Surrogate-model predictions

ferroelectric orthorhombic HfO2, substitutional phosphorus on the hafnium site paired with a manganese interstitial defect by surrogate HSE -> binding energy E_b (isolated defects minus complex) for P_Hf′ + Mn_i′ ⇌ (P_Hf–Mn_i)′′ 1.41 eV